Calculated results with some random noise added

With approximate r²SCAN, we obtain for Hᵢ diffusion in polar orthorhombic HfO₂ (charge state -1) a migration energy (Em) parallel to [1 0 0] of 0.71 eV.

With approximate HSE06, we obtain for a defect pair of a La atom occupying an Al lattice site and a Ga atom occupying an Al lattice site in sapphire (Al₂O₃) a binding energy for Ga_Al× + La_Al•• -> (Ga_Al–La_Al)•• (isolated defects minus complex) of 0 eV.

With approximate HSE06, we obtain for O on C's site in 3C-SiC [F-43m] a (1+/0) defect level above the top of the valence band of 2.04 eV.